Estimates for ideal, clean interfaces

Heusler Co2MnGe(100)/orthorhombic BaTiO3(100); surrogate r²SCAN+rVV10 (remark: this method failed a lab check: work of separation); work of separation (WoS): 2.79 J/m²
La(001)/ζ-Fe2N-type Mo2C(101); surrogate r²SCAN+rVV10 (remark: this method has passed no lab check, and failed one on pairs that react); interfacial cleavage energy: 3.3 J/m²
P4/mmm CoPt(101) on Pm-3m Pd3Sn(110); surrogate r²SCAN+rVV10; work of separation (WoS): 2.87 J/m²
bcc V(100)/cubic GaSb(100); surrogate r²SCAN+rVV10 (remark: this method failed a lab check: work of separation); work of separation (WoS): 3.13 J/m²
cubic PtSn2(111)/orthorhombic ZrGe2(010); surrogate r²SCAN+rVV10; work of separation (WoS): 1.84 J/m²
hexagonal SrIn2P2(0001)/tetragonal HfO2(101); surrogate r²SCAN+rVV10; work of separation (WoS): 1.14 J/m²
rhombohedral BaNiF6(10-10)/c-BN(100); surrogate r²SCAN+rVV10; work of separation (WoS): 2.56 J/m²
R-3m RbSmSe2(10-11) on Fm-3m AgBr(100); surrogate r²SCAN+rVV10; work of separation (WoS): 0.49 J/m²
tetragonal CuGaSe2(103)/tetragonal LuPO4(110); surrogate r²SCAN+rVV10; work of separation (WoS): 0.36 J/m²
C15 MgCu2(111)/CrB-type NiB(110); surrogate r²SCAN+rVV10; work of separation (WoS): 3.14 J/m²
tetragonal CoSn2(101)/cubic TmAu(110); surrogate r²SCAN+rVV10; work of separation (WoS): 2.1 J/m²
P4/mmm NbRu(111) on I4/mmm Tb2O2Te(101); surrogate r²SCAN+rVV10 (remark: this method failed a lab check: work of separation); work of separation (WoS): 2.12 J/m²
cubic NdB6(111)/rhombohedral CaCO3(0001); surrogate r²SCAN+rVV10 (remark: this method failed a lab check: work of separation); work of separation (WoS): 0.69 J/m²
MoSi2-type TaNi2(112)/orthorhombic Pd3S(110); surrogate r²SCAN+rVV10; work of separation (WoS): 4.42 J/m²
tetragonal W5Si3(110)/orthorhombic ScGe(001); surrogate r²SCAN+rVV10; work of separation (WoS): 3.02 J/m²
trigonal Ge2Sb2Te5(0001)/hexagonal InN(0001)B; surrogate r²SCAN+rVV10; work of separation (WoS): 0.62 J/m²